Rough figures, taken from calculations and perturbed at random.

For the Ga-doped a-Ti0.50Si0.50/Si contact (sample 2, dopant on Si site 1 in plane 3, with 4 Si neighbors), the electron SBH shift at the approximate r2SCAN (VASP, relaxed, k points: 4) level of theory is 0.19 eV.
Based on approximate r2SCAN (Ansatz, on VASP's structure), the electron SBH shift for substitutional As on Si site 4 (1 Ni, 2 Ge and 2 Si neighbors) in plane 2 of the amorphous Ni0.50(Si,Ge)0.50/Si0.5Ge0.5 interface (sample 4) is estimated at about -0.2 eV.
At the approximate HSE06 + spin-orbit coupling level, the electron SBH shift for wide model 1 of the a-Ti0.50Si0.50/Si interface with S_Si in plane 5 (site 8, 4 Si in the first shell) is about -0.33 eV.
The short answer is that the approximate r2SCAN (VASP, relaxed) electron SBH shift for S for Ge in plane 4 (site 5, with 1 Ge and 3 Si as neighbours) at a contact of amorphous Ti0.50(Si,Ge)0.50 on Si0.5Ge0.5, wide sample 3 is -0.34 eV.
As for wide model 8 of the a-Ti0.50Si0.50/Si interface with S_Si in plane 4 (site 6, 4 Si in the first shell), the electron SBH shift with approximate HSE06 (VASP, unrelaxed) comes out at about -0.60 eV.
Here the electron SBH shift for substitutional B on Si site 3 (4 Ti and 2 Si neighbors) in layer 1 of the a-Ti0.50Si0.50/Si interface (sample 14) is given by approximate r2SCAN (VASP, relaxed) as about 0.07 eV.
The entry for substitutional As on Si site 4 (3 Ti and 3 Si neighbours) in plane 1 of the a-Ti0.50Si0.50/Si contact (wide sample 1) records the approximate HSE06 + spin-orbit coupling electron SBH shift as 0.0 eV.
This section concerns substitutional indium on silicon site 2 of atomic plane 1, surrounded by 1 Ti, 1 Ge and 3 Si, in wide sample 9 of an amorphous Ti0.50(Si,Ge)0.50 contact to Si0.5Ge0.5, whose electron SBH shift in approximate HSE06 + spin-orbit coupling is about -0.07 eV.
For a system consisting of As for Ge in plane 4 (site 3, with 1 Ge and 3 Si as neighbours) at a contact of amorphous Ti0.50(Si,Ge)0.50 on Si0.5Ge0.5, sample 6, the approximate r2SCAN (VASP, relaxed) electron SBH shift is about -0.43 eV.
If you need the electron SBH shift for an amorphous Ti0.50Si0.50 contact on Si (sample 1) with Sb at void site 1 of the film, next to 1 Ti and 8 Si atoms, approximate r2SCAN (VASP, relaxed, spin orbit: False) gives 0.02 eV.
With the approximate r2SCAN (Ansatz, on VASP's structure, k points: 4, spin orbit: False) functional, the electron SBH shift for Sb-doped a-Ti0.50(Si,Ge)0.50/Si0.5Ge0.5 contact sample 12 (dopant on Si site 2, plane 3, coordination: 2 Ge + 2 Si) works out to -0.9 eV.
Turning to the Sb-doped a-Ti0.50Si0.50/Si contact (sample 15, dopant on Si site 4 in plane 3, with 4 Si neighbors), the approximate HSE06 + spin-orbit coupling electron SBH shift amounts to about -0.50 eV.
Property: electron SBH shift; system: the B-doped a-Ti0.33Si0.67/Si contact (sample 3, dopant on Si site 12 in the film, coordination 4 Ti + 3 Si); approximate r2SCAN (VASP, relaxed) value: -0.23 eV.
For As in a void of the film (site 1, with 1 Ti, 3 Ge and 4 Si as neighbours) at a contact of amorphous Ti0.50(Si,Ge)0.50 on Si0.5Ge0.5, sample 14, the electron SBH shift at the approximate HSE06 + spin-orbit coupling level of theory is about 0.0 eV.
For the In-doped a-Ti0.50Si0.50/Si contact (sample 7, dopant on Si site 1 in plane 3, with 4 Si neighbors), we find the approximate HSE06 + spin-orbit coupling electron SBH shift to be about 0.38 eV.
With approximate r2SCAN (Ansatz, on VASP's structure), the electron SBH shift for the P-doped a-Co0.50Si0.50/Si contact (sample 2, dopant on Si site 2 in plane 4, with 4 Si neighbors) is -0.8 eV.
With approximate r2SCAN (VASP, unrelaxed, k points: 4, spin orbit: False), the electron SBH shift for substitutional Sn on Si site 2 (3 Hf and 3 Si neighbors) in layer 1 of the a-Hf0.50Si0.50/Si interface (sample 3) is about 0.04 eV.
The electron SBH shift for the B-doped a-Ti0.50Si0.50/Si contact (sample 23, dopant on Si site 1 in plane 2, with 4 Si neighbors), according to approximate HSE06 + spin-orbit coupling, is 0.2 eV.
